Estimates, from a fitted model

Table. ML-estimated mean atomic volume [Å³].
UClO: 18.64
FrAuCl4: 30.8
PuTaPb2O6: 14.73
ThIn2Cu2: 20.4
U2AuN2: 16.41
Cu2USe6: 23.4
ThF3O8: 14.64
Th2Sb2O: 26.0
KNp2F9: 14.92
NaUAsO5: 15.31
ThSbAu: 25.2
RbUTlSe3: 31.8
PuGeSe: 22.7
UAs2H2O6: 13.73
K5ThAs3S12: 28.0
RbUTlS3: 28.9